README: all listed values are machine-learned estimates of what the stated method would give and should not be cited as calculations or measurements. Some random noise has been added.

For the Ti(0001)/Ga-ended 211 MAX-type Ti2GaC(0001) junction incorporating 3.5e14 atoms/cm² of Mg (remark: this method has passed no lab check, and failed one on pairs that react), ML-predicted r2SCAN+rVV10 gives the work of separation (relaxed, with the impurity staying on whichever surface gives the lower energy) as 3.2 J/m².
For the CuAu(101)/C40-type TaSi2(11-21) boundary decorated with 7.8e14 atoms/cm² of Mn (remark: this method has passed no lab check, and failed one on pairs that react), the relaxed separation work (lower of the values for leaving the impurity on the film or on the substrate) at the ML-predicted r2SCAN+rVV10 level of theory is 2.9 J/m².
Next is an extra vanadium atom between lattice sites held at a vacancy decorated with one As on adjacent substitutional sites in silicon (remark: all defects neutral), where ML-predicted HSE06 puts the interstitial trapping energy at 3.40 eV.
For the NiAl(110)/fluorite-type ThO2(111) stack with 3.2e14 atoms/cm² of N between the layers (remark: not checked against measurements), we find the ML-predicted r2SCAN relaxed separation energy per unit area to be 0.8 J/m2.
Note that the ML-predicted r2SCAN+rVV10 work of separation after relaxation for Cu(111) on BaO-ended BaZrO3(001) (cubic perovskite structure) with 2.8e14 Cl atoms per square centimetre where the two meet (remark: this method failed a lab check: a work of adhesion's change between two substrates) is 0.5 J/m2.
In the case of interstitial Mo and interstitial N on neighbouring sites in Ge (Fd-3m), the pairing energy (isolated neutral defects minus neutral pair, positive if bound) from ML-predicted HSE06 is about 2.17 eV.
For the VIr3 (relaxed from COD 1538096)/Si(111) interface with interstitial Al (remark: an idealized interface), the interface segregation energy (lowest-energy interface site minus semiconductor bulk site) expected from ML-predicted r2SCAN is about -2.7 eV.
Going by ML-predicted r2SCAN+rVV10, the relaxed work of adhesion for the In(101)/Ni2Si(210) (Co2Si structure) boundary decorated with 1.2e15 atoms/cm² of N (remark: this method has passed no lab check, and failed one on pairs that react) should be 0.84 J/m2.
Estimated pair binding energy for the Ta_i defect in the first coordination shell of interstitial Sc in Si (Fd-3m) (remark: all defects neutral) (ML-predicted HSE06): about 1.6 eV.
The ML-predicted r2SCAN value of the dopant segregation energy (positive if the dopant prefers the semiconductor interior to every interface site) for the F interstitial at the junction of Mo2C (ζ-Fe2N type) and SiGe(001) (remark: an idealized interface) is about -1.18 eV.
The ML-predicted HSE06 result for the defect binding energy (pair and separate parts all uncharged, positive means bound) of one Cr atom in an interstitial position immediately neighbouring a substitutional Ag atom in silicon is about 1.8 eV.
